# Machine-learning estimates for materials that may not exist

- UCs6S6 (R-3, rhombohedral): ML-r2SCAN+rVV10 hole effective mass m$_p$* 4.4 m₀
- monoclinic Cs$_2$Zn$_3$F$_8$ (C2/m, No. 12): ML-r²SCAN hole effective mass m$_p$* 7.7 m₀
- CdAl2Se4 (I-4): ML-r2SCAN+rVV10 hole effective mass m$_p$* 1.59 m₀
- cubic Pb$_2$Y$_2$O$_7$ (Fd-3m, No. 227): ML-r2SCAN+rVV10 hole effective mass m$_p$* 1.86 m₀